Rough figures, taken from calculations and perturbed at random

| Compound | Case | Theory | Result |
|---|---|---|---|
| zinc blende gallium monophosphide | N interstitial migration, 1- charge state | approximate HSE06 | energy barrier for three-dimensional migration 1.54 eV |
| monoclinic zirconium(IV) oxide | Pd interstitial migration, neutral charge state | approximate r²SCAN | migration barrier within the (1 0 0) plane 2.26 eV |